# Properties predicted by machine learning for materials that may not exist

When Hf5Sn3 on Ga2AsP(110) is calculated with ML-r²SCAN with HSE06 band edges (remark: this method failed a lab check), the electron barrier is 1.0 eV.
When lutetium monosilicide on a diamond(001) substrate is calculated with ML-r²SCAN with HSE06 band edges (remark: this method failed a lab check), the electron barrier is 4.3 eV.
We ran ML-r²SCAN with HSE06 band edges on palladium monosilicide on a c-BN(001) substrate (remark: this method failed a lab check) and found that its electron barrier is 3.0 eV.
We ran ML-r²SCAN with HSE06 band edges on Ni5Ga3 on AlN(10-10) (remark: this method failed a lab check) and found that its electron barrier is 2.9 eV.
When dinickel silicide on an AlGaN2(0001) substrate is calculated with ML-r²SCAN with HSE06 band edges (remark: this method failed a lab check), the electron barrier is 1.9 eV.
When Rh2Si on an In2AsP(001) substrate is calculated with ML-r²SCAN with HSE06 band edges (remark: this method failed a lab check), the electron barrier is 0.0 eV.
When dicobalt silicide on a c-BN(001) substrate is calculated with ML-r²SCAN with HSE06 band edges (remark: this method failed a lab check), the electron barrier is 3.5 eV.
We ran ML-r²SCAN with HSE06 band edges on PdCu on a 4H-SiC(0001) substrate (remark: this method failed a lab check) and found that its electron barrier is 1.6 eV.
We ran ML-r²SCAN with HSE06 band edges on copper diselenide on a germanium(001) substrate (remark: this method failed a lab check) and found that its electron barrier is 0.4 eV.
We ran ML-r²SCAN with HSE06 band edges on Pd2Ga on α-Ga2O3(11-20) (remark: this method failed a lab check) and found that its electron barrier is 1.0 eV.
We ran ML-r²SCAN with HSE06 band edges on yttrium monosilicide on an aluminum nitride (000-1) substrate (remark: this method failed a lab check) and found that its electron barrier is 2.7 eV.
We ran ML-r²SCAN with HSE06 band edges on TaSi2 on AlGaN2(0001) (remark: this method failed a lab check) and found that its electron barrier is 1.6 eV.